Estimated by a model fitted to DFT

h-BN (P63/mmc), La on B's site next to interstitial C | ML-estimated HSE06 hybrid DFT (remark: shallow levels aren't counted) | (+1/0) CTL above the VBM: 1.97 eV
monoclinic ordered Hf₀.₅Zr₀.₅O₂ (Pc), carbon–boron defect pair (Cᵢ–B_{Hf}), an ordered alloy | estimated HSE06 hybrid DFT (remark: shallow levels aren't counted) | (−1/−3) CTL above the VBM: 4.13 eV
monoclinic HfO₂, sodium–rhenium defect pair (Naᵢ–Re_{Hf}) | ML-HSE06 hybrid DFT (remark: shallow levels aren't counted) | (0/−1) CTL above the VBM: 4.62 eV
rutile SnO2 (P42/mnm), Ga on Sn's site next to Na on Sn's site | estimated HSE06 hybrid DFT (remark: shallow levels aren't counted) | (−3/−4) CTL above the VBM: 2.49 eV
bixbyite In2O3 (Ia-3), Ti on In's site next to interstitial Cr | ML-estimated HSE06 hybrid DFT (remark: shallow levels aren't counted) | (+4/+3) CTL above the VBM: 0.97 eV
hexagonal La₂O₃, strontium–selenium defect pair (Sr_{La}–Se_{O}) | ML-predicted HSE06 hybrid DFT (remark: shallow levels aren't counted) | (+5/+3) CTL above the VBM: 0.82 eV
β-Si₃N₄, lithium–carbon defect pair (Li_{Si}–C_{Si}) | ML-predicted HSE06 hybrid DFT (remark: shallow levels aren't counted) | (0/−1) CTL above the VBM: 1.36 eV
alpha-quartz SiO2 (P3221), Al on Si's site next to N on O's site | estimated HSE06 hybrid DFT (remark: shallow levels aren't counted) | (−1/−2) CTL above the VBM: 5.37 eV